These calculated values have been blurred a little, so none is exact.

For a system consisting of V(Ga)-Te(As) in CuAu-I ordered GaInAs2 (P-4m2, No. 115, an ordered alloy) (remark: v_Ga can rearrange into a lower defect), the approximate HSE06 hybrid DFT binding energy of the complex (positive means attraction) for neutral pair from neutral constituents is 1.7 eV.
With the approximate HSE06 hybrid DFT functional, the binding energy of the complex (positive means attraction) for neutral pair from neutral constituents for Nb on Zr's site next to a vacancy of O in monoclinic ZrO2 (P21/c) works out to about 0.38 eV.
As for F(i)-C(O) in monoclinic hafnium dioxide (P21/c, No. 14) (remark: C_O–F_i can rearrange into a lower defect; the host may rearrange around F_i(0); F_i can rearrange into a lower defect), the binding energy of the complex (positive means attraction) for neutral pair from neutral constituents with approximate HSE06 hybrid DFT comes out at about 3.60 eV.
For a system consisting of Zr(Ga)-In(Ga) in monoclinic gallia, the approximate HSE06 hybrid DFT binding energy of the complex (positive means attraction) for neutral pair from neutral constituents is about -0.22 eV.
Within the approximate HSE06 hybrid DFT approximation, the binding energy of the complex (positive means attraction) for neutral pair from neutral constituents for Mg on C's site next to N on C's site in C (Fd-3m) takes the value about 5.48 eV.
If you need the binding energy of the complex (positive means attraction) for neutral pair from neutral constituents for Ca on Hf's site next to Zr on Hf's site in monoclinic HfO2 (P21/c) (remark: the host may rearrange around Ca_Hf–Zr_Hf(0); the host may rearrange around Ca_Hf(0)), approximate HSE06 hybrid DFT gives about 0.11 eV.
According to approximate HSE06 hybrid DFT, the binding energy of the complex (positive means attraction) for neutral pair from neutral constituents for F on O's site next to Hf on In's site in InGaZnO4 (P2/m, an ordered alloy) equals about 0.00 eV.
Note on F(O)-F(O) in α-quartz germanium oxide: binding energy of the complex (positive means attraction) for neutral pair from neutral constituents with approximate HSE06 hybrid DFT is about 3.08 eV.
